# A fitted model's guesses (not simulated directly)

Task: estimate the ML-r2SCAN meta-GGA result for La2CuInSe5 [Cmc21] (remark: without LO-TO splitting).
Answer: top optical phonon 230 cm⁻¹

Task: estimate the ML-r²SCAN+U result for SrCoP2O7 [P21/c] (remark: without LO-TO splitting).
Answer: top optical phonon 1209 cm⁻¹

Q: What does ML-r²SCANh give for Li6Mg2Si2As25P [C2/c] (remark: without LO-TO splitting)?
A: The top optical phonon is 428 cm⁻¹.

Task: estimate the ML-r2SCAN meta-GGA result for HfAm6O12 [R-3] (remark: without LO-TO splitting).
Answer: top optical phonon 605 cm⁻¹

Task: estimate the ML-r2SCAN meta-GGA result for Sr2InRuO6 [R-3] (remark: without LO-TO splitting).
Answer: top optical phonon 762 cm⁻¹

Task: estimate the ML-r²SCAN+U result for BaSrLaWO6 [P-1] (remark: without LO-TO splitting).
Answer: top optical phonon 770 cm⁻¹

Task: estimate the ML-HSE06 hybrid DFT result for Cd3HgTe4 [C2/c] (remark: without LO-TO splitting).
Answer: top optical phonon 157 cm⁻¹

Q: What does ML-PBE0 give for BaCaGaTaO6 [F-43m] (remark: without LO-TO splitting)?
A: The top optical phonon is 863 cm⁻¹.

Task: estimate the ML-r2SCAN meta-GGA result for La6O8Se [R-3] (remark: without LO-TO splitting).
Answer: top optical phonon 497 cm⁻¹

Task: estimate the ML-r2SCAN meta-GGA result for zinc aluminum selenide [I-42m] (remark: without LO-TO splitting).
Answer: top optical phonon 388 cm⁻¹

Q: What does ML-r²SCAN+U give for Na2Mo3F20 [P-3] (remark: without LO-TO splitting)?
A: The top optical phonon is 771 cm⁻¹.

Task: estimate the ML-r²SCAN+U result for Sr6W5O16 [Cmce] (remark: without LO-TO splitting).
Answer: top optical phonon 814 cm⁻¹

Q: What does ML-r2SCAN meta-GGA give for C7H7ClN4O [P-1] (remark: without LO-TO splitting)?
A: The top optical phonon is 3177 cm⁻¹.

Q: What does ML-r2SCAN meta-GGA give for YNi2 [Fd-3m] (remark: without LO-TO splitting)?
A: The top optical phonon is 253 cm⁻¹.

Q: What does ML-r2SCAN meta-GGA give for Ta4FeP [P4/mcc] (remark: without LO-TO splitting)?
A: The top optical phonon is 374 cm⁻¹.

Q: What does ML-r2SCAN meta-GGA give for half-Heusler TiRhBi (remark: without LO-TO splitting)?
A: The top optical phonon is 216 cm⁻¹.

Task: estimate the ML-r2SCAN meta-GGA result for Al3Ga2As3P2 [Fddd] (remark: without LO-TO splitting).
Answer: top optical phonon 428 cm⁻¹

Task: estimate the ML-r2SCAN meta-GGA result for YMn2GaC [R-3m] (remark: without LO-TO splitting).
Answer: top optical phonon 624 cm⁻¹

Task: estimate the ML-r²SCAN+rVV10 result for Sr2MgBiAs [P21/m] (remark: without LO-TO splitting).
Answer: top optical phonon 280 cm⁻¹

Q: What does ML-r2SCAN meta-GGA give for Rb2LiGaF6 [P-3m1] (remark: without LO-TO splitting)?
A: The top optical phonon is 578 cm⁻¹.

Q: What does ML-r²SCAN+rVV10 give for Sr2SbI [C2/c] (remark: without LO-TO splitting)?
A: The top optical phonon is 146 cm⁻¹.

Task: estimate the ML-r2SCAN meta-GGA result for PdRuMoO6 [P-1] (remark: without LO-TO splitting).
Answer: top optical phonon 789 cm⁻¹

Q: What does ML-r2SCAN meta-GGA give for Sr3GaBTe6O24 [P21/c] (remark: without LO-TO splitting)?
A: The top optical phonon is 948 cm⁻¹.

Q: What does ML-r2SCAN meta-GGA give for wolframite-type gallium niobate (remark: without LO-TO splitting)?
A: The top optical phonon is 827 cm⁻¹.